K3GaSi3TeO11 (space group I-4m2), (103) surface, from the bulk band edges by ML-DFT-HSE06 → E_vac − E_VBM 6.2 eV